Properties predicted by machine learning for possibly hypothetical materials (not first-principles results):

[ML-r²SCAN] amorphous Al53In47 oxide (remark: a learned potential made the glass): static dielectric constant = 12.0
[ML-r²SCAN] Ba2AlTaO6 [P-1]: electron effective mass = 1.13 m_e
[ML-r2SCAN with HSE06 band edges] NaMgPO4 [P21/c], Na on Mg's site (remark: further charges may be stable): transition level above valence band (0/-1) = 1.96 eV
[ML-r2SCAN+rVV10] monolayer PtTe2 on RuAl(110): unrelaxed work of separation = 1.86 J/m²
[ML-r²SCAN] ZrSnW2O10 [C2/m]: shear modulus = 44.9 GPa
[ML-r2SCAN+rVV10] (001)-oriented RbSiBi₂SbP₂S₁₁ surface [P1̄, triclinic], from the bulk band edges: ionization potential = 5.49 eV
[ML-HSE06 + spin-orbit coupling] InAs0.9375Sb0.0625/AlP on InAs(001) (remark: this method failed a lab check): hole barrier from the first layer into the second = 0.46 eV
[ML-r²SCAN] Ag₃NbTe₄ [Pmn2₁, orthorhombic]: formation energy = -0.20 eV/atom
[ML-HSE06 + spin-orbit coupling] GaAs₁₋ₓSbₓ (x = 0.6875)/In₀.₂₅Al₀.₇₅As₀.₂₅P₀.₇₅ interface (substrate: InP(001)) (remark: this method failed a lab check): electron barrier from the first layer into the second = -0.09 eV
[ML-r2SCAN+rVV10 with HSE06 band edges] Ga₂O₃(010) (β-gallia type)/Rh(001) interface: electron barrier = 1.32 eV
[ML-r²SCAN] Ta₀.₃₄Si₀.₃Ti₀.₁₉Sr₀.₁₇O₁.₁₉₅N₀.₅₃₇ glass (remark: a learned potential made the glass): estimated gap with tail states = 2.43 eV
[an ML model of a dielectric-dependent hybrid + spin-orbit coupling] SrHfₓSn₁₋ₓO₃ (x = 0.75)/PbSnO₃ interface (substrate: NaTaN₃(001)) (remark: this method failed a lab check): electron barrier from the first layer into the second = -2.46 eV